Surrogate-model predictions

formula  method  remark  result
face-centered cubic Pd(100) on top of orthorhombic HfTe5(010)  ML-estimated r2SCAN+rVV10  -  ideal work of separation (W_sep) 1.6 J m⁻²
hexagonal PtSn(10-11) on top of rhombohedral Bi(0001)  ML-estimated r2SCAN+rVV10  -  ideal work of separation (W_sep) 1.3 J m⁻²
Pm-3m Cu3Au(110) on Pnnm Pd2B(101)  ML-estimated r2SCAN+rVV10  -  ideal work of separation (W_sep) 2.8 J m⁻²
cubic Li2AgSb(110) on top of tetragonal AlInP2(100) [zincblende (110)]  ML-estimated r2SCAN+rVV10  -  ideal work of separation (W_sep) 0.83 J m⁻²
cubic Cs2PtCl6(110) on top of tetragonal AlInAs2(100) [zincblende (110)]  ML-estimated r2SCAN+rVV10  -  ideal work of separation (W_sep) 0.32 J m⁻²
Al(001)/KCl(110)  ML-estimated r2SCAN+rVV10  this method failed a lab check: a work of adhesion's change between two substrates  separation work 0.33 J m⁻²
cubic YSb(100) on top of cubic Sr3SnO(110)  ML-estimated r2SCAN+rVV10  -  ideal work of separation (W_sep) 0.61 J m⁻²
cubic BeS(111)B on top of tetragonal PtS(100)  ML-estimated r2SCAN+rVV10  -  ideal work of separation (W_sep) 1.46 J m⁻²
cubic YB6(111) on top of D03-ordered Fe3Al(110)  ML-estimated r2SCAN+rVV10  -  ideal work of separation (W_sep) 2.88 J m⁻²
hexagonal YGa2(10-11) on top of face-centered cubic Al(110)  ML-estimated r2SCAN+rVV10  -  ideal work of separation (W_sep) 1.87 J m⁻²
body-centered cubic V(110) on top of cubic Nb3Pt(111)  ML-estimated r2SCAN+rVV10  -  ideal work of separation (W_sep) 4.61 J m⁻²
cubic CoGa(110) on top of trigonal CdAs2O6(10-10)  ML-estimated r2SCAN+rVV10  this method failed a lab check: work of separation  ideal work of separation (W_sep) 2.11 J m⁻²